Please note that all values here are machine-learned estimates of the indicated method's results, not actual calculations or measurements. Some random noise has been added.

For the pair stabilization energy (energy saved by combining two neutral defects into a neutral complex) for the first-neighbour pair formed by the Al_Ge substitutional defect and Ru on the Ge sublattice in germanium, the estimated HSE06 value is 0.1 eV.
Method: estimated r2SCAN+rVV10; property: work of separation after relaxation; structure: the W(110)/Mo-ended CuAl2-type Mo2B(001) boundary decorated with Mn at 4.9 atoms per nm² (remark: this method has passed no lab check, and failed one on pairs that react); value: 5.3 J/m².
The interfacial segregation energy (energy at the preferred interface site, taking the semiconductor interior as zero) for the WNi4 (relaxed from COD 1523560)/Si(110) interface with Al at a site normally held by Si (remark: an idealized interface), according to estimated r2SCAN, is about -1.2 eV.
Evaluating the pair stabilization energy (energy saved by combining two neutral defects into a neutral complex) for bixbyite Sc2O3 with one F atom in an interstitial position sitting right next to an interstitial Ni atom with estimated HSE06 gives about 3.68 eV.
With the estimated r2SCAN+rVV10 functional, the relaxed film-substrate work of separation for the interface between Cu3Au(111) and rock salt-type SrO(001) containing B at a coverage of 0.85 ML (remark: this method failed a lab check: a work of adhesion's change between two substrates) works out to 1.7 J/m².
In the estimated r2SCAN description of a single vanadium interstitial at the Ge(110) face beneath a layer of Ta (bcc) (remark: an idealized interface), the best-site segregation energy (interface minus semiconductor interior) is -3.5 eV.
We consider an interface holding S impurities at 2.4e14 cm⁻² between W(110) and TaN(110) (rock salt structure) (remark: this method has passed no lab check, and failed one on pairs that react), for which the estimated r2SCAN+rVV10 relaxed separation energy per unit area is 2.7 J/m².
Within estimated r2SCAN+rVV10, the interfacial work of separation (both surfaces relaxed, impurity retained by the one that binds it more strongly) for the Ni(111)/Ta-ended ε-TaN-type TaN(0001) stack with H at an areal density of 4.3 nm^-2 between the layers (remark: this method has passed no lab check, and failed one on pairs that react) comes to 4.27 J/m2.
The estimated r2SCAN film-substrate work of separation (including relaxation, with the impurity remaining on the surface where it is more stable) for Ga(010) in contact with CoSi(001) (FeSi structure) across an interface containing Ti at a dose of 1.3e15 cm^-2 (remark: not checked against measurements) is 3.7 J/m2.
In this work, the pair binding strength (energy by which the neutral pair lies below its separate neutral constituents) for a defect pair in Ge (Fd-3m) with an interstitial Al atom next to the Li_Ge substitutional defect at the estimated HSE06 level is 3.68 eV.
The predicted pair dissociation energy (energy needed to split the neutral pair into isolated neutral defects) for Br on the Sb sublattice immediately neighbouring interstitial N in GaSb (F-43m), using estimated HSE06, is 1.5 eV.
